| Compound | Method | Remark | n-type barrier height [eV] |
|---|---|---|---|
| Yb/β-Ga2O3(010) contact | ML-r2SCAN with HSE06 band edges | this method failed a lab check | 0.05 |
| Hf5Si3 on Si(001), with segregated Se | ML-r2SCAN with HSE06 band edges | this method failed a lab check | 0.27 |
| NiGa on AlGaN2(000-1) | ML-r2SCAN with HSE06 band edges | this method failed a lab check | 1.77 |
| PdCu/ZnS(001) contact | ML-r2SCAN with HSE06 band edges | this method failed a lab check | 1.61 |